formula  symmetry  system  theory  remark  result
Rh  Fm-3m  dilute Au solute  ML-r²SCAN  -  heat of solution from its element 0.79 eV
amorphous Al36In33Sn31 oxide  -  -  ML-r2SCAN+rVV10  a learned potential made the glass  Young's modulus 128 GPa
Pm-3m LuMg(110) on P6/mmm TaB2(10-12)  -  -  ML-r2SCAN+rVV10  this method failed a lab check  work of separation 3.64 J/m²
trigonal Cu2ScGaO4  No. 164  neutral O vacancy (V_O), O-rich growth conditions  ML-r²SCAN  -  defect formation energy 4.81 eV
orthorhombic BaSrSiO4  No. 19  -  ML-r²SCAN  without LO-TO splitting  top optical phonon 939 cm-1
In0.5625Ga0.4375As/GaAs0.625P0.375 on GaAs(001)  -  -  ML-HSE06 with spin–orbit coupling  this method failed a lab check  electron barrier from the first layer into the second 0.61 eV
glassy Ta-Nb-Ba-O (cation ratio Ta:Nb:Ba = 75:16:9)  -  -  ML-r2SCAN+rVV10  a learned potential made the glass  formation energy -3.05 eV/atom
glassy antimony-tellurium-selenium (14 at.% Sb, 58 at.% Te and 28 at.% Se)  -  -  ML-r2SCAN with HSE06's shift  a learned potential made the glass; this method failed a lab check  estimated Tauc gap 0.63 eV